- Pd2Pt3Zn3 in #71: ML-DFT-r2SCAN spectral extent of optical hyperbolicity 0.000 eV
- Sc8Te4Se3S in #166: ML-DFT-r2SCAN spectral extent of optical hyperbolicity 0.189 eV
- Ti3NiRh2GaAl2 in #38: ML-DFT-r2SCAN spectral extent of optical hyperbolicity 0.000 eV
- MgNi5P3 in #63: ML-DFT-r2SCAN spectral extent of optical hyperbolicity 0.000 eV
- Pt2Sn3Bi2 in #58: ML-r²SCAN+rVV10 spectral extent of optical hyperbolicity 0.000 eV
- Sr2Rh2Zn3Ga in #8: ML-DFT-r2SCAN spectral extent of optical hyperbolicity 0.000 eV
- BaNTeO6 in #149: ML-DFT-r2SCAN spectral extent of optical hyperbolicity 0.308 eV
- LiInTiTe3 in P-4m2: ML-r²SCAN+rVV10 spectral extent of optical hyperbolicity 0.000 eV